Read every value below as a machine-learned estimate of what the stated method would give, not as a calculation or measurement. Some random noise has been added.

The predicted incremental interstitial binding energy for an extra molybdenum atom between lattice sites held at a vacancy decorated with three Mg on adjacent substitutional sites in elemental silicon-I (remark: all defects neutral), using ML-estimated DFT-HSE06, is 2.5 eV.
ML-estimated DFT-HSE06 binding energy of the complex (neutral defects, > 0 is attractive) for Hf on Ge's site next to Sr on Si's site in zinc-blende SiGe (F-43m, an ordered alloy): 2.55 eV.
For an Au(i)-B(i) pair in alpha-quartz silicon(IV) oxide, the ML-estimated DFT-HSE06 pairing energy (neutral defects, isolated defects minus complex) is about 3.4 eV.
The ML-estimated r2SCAN+rVV10 result for the relaxed film-substrate work of separation of the La(001)-on-Nb$_{2}$C(01$\bar{1}$1) (anti-CdI2 type) interface carrying zirconium at a coverage of 1.25 ML (remark: this method has passed no lab check, and failed one on pairs that react) is about 2.32 J/m².
For reference, the ML-estimated r2SCAN+rVV10 relaxed adhesion energy (work per area to split the interface, minimized over which surface keeps the impurity) for LaPO$_{4}$(010) (monazite type) coated with Sb(0001), with 7.0 atoms of zirconium per square nanometre at the boundary (remark: this method failed a lab check: a work of adhesion's change between two substrates) is 0.2 J/m².
The ML-estimated DFT-HSE06 prediction for the complex binding energy (neutral defects, energy released on pairing) of the H_Ge–Pd_Ge center in α-Ge is 1.2 eV.
For the vacancy-dopant cluster Se3V in diamond cubic Si (Fd-3m) after capturing the hafnium interstitial (remark: all defects neutral), the ML-estimated DFT-HSE06 binding energy of the added interstitial is about 2.02 eV.
Density functional theory with ML-estimated DFT-HSE06 puts the pair binding energy (neutral defects, positive if bound) for the Ta–Ni complex (Ta_Zr–Ni_Zr) in ZrSiO4 (zirconium silicate) (I41/amd) at 4.9 eV.
Next is a chlorine–selenium defect pair (ClO–SeO) in A-La₂O₃, where ML-estimated DFT-HSE06 puts the association energy (neutral pair from neutral constituents, isolated defects minus complex) at about -0.61 eV.
The relaxed interfacial work of separation obtained with ML-estimated r2SCAN+rVV10 for Ca(111) in contact with ScB$_{2}$(10$\bar{1}$1) (aluminium diboride type) across an interface containing 4.0 atoms/nm² of titanium (remark: this method has passed no lab check, and failed one on pairs that react) is 1.6 J/m².
